Estimates for ideal, clean interfaces

formula, theory, remark, result
Ir4Si5(100) grown on MgB2(0001), ML-estimated r2SCAN+rVV10, -, work of interfacial separation 3.1 J m⁻²
MoP(10-11) grown on BaAgSb(0001), ML-estimated r2SCAN+rVV10, this method failed a lab check: work of separation, work of interfacial separation 0.8 J m⁻²
MoB2(10−14)–Sc(0001) interface, ML-estimated r2SCAN+rVV10, "this method has passed no lab check, and failed one on pairs that react", work of separation (WoS) 4.3 J m⁻²
P63/mmc NbSe2(0001) on Cmcm ZrSi(001), ML-estimated r2SCAN+rVV10, -, work of interfacial separation 1.4 J m⁻²
LaRh(001) grown on YGe3(010), ML-estimated r2SCAN+rVV10, -, work of interfacial separation 2.9 J m⁻²
Pt2Ge3(001) grown on NbSe3(10-1), ML-estimated r2SCAN+rVV10, -, work of interfacial separation 0.8 J m⁻²
K(111) grown on LaGa2(0001), ML-estimated r2SCAN+rVV10, -, work of interfacial separation 1.3 J m⁻²
I41/amd MoB(001) on P63/mmc Ti3AlC2(0001), ML-estimated r2SCAN+rVV10, -, work of interfacial separation 5.2 J m⁻²
LaRh2(111) grown on BaNiO3(10-10), ML-estimated r2SCAN+rVV10, this method failed a lab check: work of separation, work of interfacial separation 2.7 J m⁻²
RuO2(100) grown on AgYTe2(100), ML-estimated r2SCAN+rVV10, this method failed a lab check: work of separation, work of interfacial separation 1.4 J m⁻²
LaBi(100) grown on YZn(110), ML-estimated r2SCAN+rVV10, -, work of interfacial separation 1.4 J m⁻²
P63/mmc Nb2GaC(0001) on P-3m1 ZrTe2(0001), ML-estimated r2SCAN+rVV10, -, work of interfacial separation 2 J m⁻²
C54-structured TiSi2(111)–Be(0001) interface, ML-estimated r2SCAN+rVV10, "this method has passed no lab check, and failed one on pairs that react", work of separation (WoS) 1.9 J m⁻²
InNbO4(11-1) grown on ZnWO4(111), ML-estimated r2SCAN+rVV10, -, work of interfacial separation 1.2 J m⁻²
Co2MnAl(100) grown on AgInTe2(001), ML-estimated r2SCAN+rVV10, this method failed a lab check: work of separation, work of interfacial separation 2.1 J m⁻²
P63/mmc Hf(10-10) on Fm-3m AcH2(111), ML-estimated r2SCAN+rVV10, -, work of interfacial separation 2 J m⁻²
Fdd2 Sr3As4(110) on C2/m Ga2O3(100), ML-estimated r2SCAN+rVV10, -, work of interfacial separation 0.7 J m⁻²
bcc W(110) grown on AgCu2PS4(010), ML-estimated r2SCAN+rVV10, this method failed a lab check: work of separation, work of interfacial separation 2.5 J m⁻²
Fm-3m Fe3Si(111) on P63/mmc Mg(10-10), ML-estimated r2SCAN+rVV10, -, work of interfacial separation 2 J m⁻²
NdMg2(111) grown on SnTe(100), ML-estimated r2SCAN+rVV10, this method failed a lab check: work of separation, work of interfacial separation 1.8 J m⁻²
P4/mbm V3B2(110) on I4/mcm CsN3(110), ML-estimated r2SCAN+rVV10, this method failed a lab check: work of separation, work of interfacial separation 0.4 J m⁻²
YTaO4(001) grown on As2Te3(001), ML-estimated r2SCAN+rVV10, -, work of interfacial separation 0.4 J m⁻²
bcc W(100) grown on Na(100), ML-estimated r2SCAN+rVV10, -, work of interfacial separation 1.3 J m⁻²
LiPb(11-20) grown on SmRh(111), ML-estimated r2SCAN+rVV10, -, work of interfacial separation 1.9 J m⁻²
ZnAl2Te4(100) grown on K2UO4(001), ML-estimated r2SCAN+rVV10, -, work of interfacial separation 0.2 J m⁻²
Au(100) grown on CuGaS2(110), ML-estimated r2SCAN+rVV10, this method failed a lab check: work of separation, work of interfacial separation 1.1 J m⁻²
IrO2(101)–Zr(0001) interface, ML-estimated r2SCAN+rVV10, "this method has passed no lab check, and failed one on pairs that react", work of separation (WoS) 6.4 J m⁻²
VIr3(100) grown on La2BiO2(101), ML-estimated r2SCAN+rVV10, -, work of interfacial separation 2.8 J m⁻²
Pt(110) grown on CuAlTe2(103), ML-estimated r2SCAN+rVV10, this method failed a lab check: work of separation, work of interfacial separation 2.9 J m⁻²
CaMg2N2(0001) grown on CaCrO4(100), ML-estimated r2SCAN+rVV10, -, work of interfacial separation 0.9 J m⁻²
TaO2(100) grown on InNbO4(010), ML-estimated r2SCAN+rVV10, this method failed a lab check: work of separation, work of interfacial separation 1.4 J m⁻²
AlB2(0001) grown on CaH2(011), ML-estimated r2SCAN+rVV10, this method failed a lab check: work of separation, work of interfacial separation 1.1 J m⁻²